Calculated results with some random noise added

When a complex of interstitial H and substitutional Ge on the Y site in C-type yttrium oxide is calculated with approximate HSE06, the (+2/0) defect level above the top of the valence band is 3.12 eV.
When Al on La's site next to a vacancy of O in hexagonal La2O3 [P-3m1] is calculated with approximate HSE06, the (+1/0) defect level above the top of the valence band is 4.6 eV.
When a complex of a Si vacancy and a C-on-Si antisite defect in 4H-silicon carbide is calculated with approximate HSE06 (remark: C_Si–v_Si can rearrange into a lower defect), the (-1/-2) defect level above the top of the valence band is 2.38 eV.
We ran approximate HSE06 on a complex of substitutional Zr on the Hf site and substitutional C on the O site in hafnium oxide (HfO₂) [Pca2₁] and found that its (+1/-2) defect level above the top of the valence band is 3.02 eV.
We ran approximate HSE06 on a complex of substitutional Sc on the Ga site and substitutional P on the N site in gallium nitride (GaN) (remark: P_N–Sc_Ga(+6) can rearrange into a lower defect; P_N–Sc_Ga(+6) may not be converged) and found that its (+6/+1) defect level above the top of the valence band is 0.29 eV.
We ran approximate HSE06 on a Be substitutional in diamond (carbon) and found that its (0/-1) defect level above the top of the valence band is 1.12 eV.
We ran approximate HSE06 on a vacancy of Cu next to a vacancy of O in Cu2O [Pn-3m] and found that its (0/-1) defect level above the top of the valence band is 0.18 eV.
When a Si-on-Hf antisite defect in hafnium silicate (HfSiO₄) [I4₁/amd] is calculated with approximate HSE06, the (-1/-2) defect level above the top of the valence band is 5.59 eV.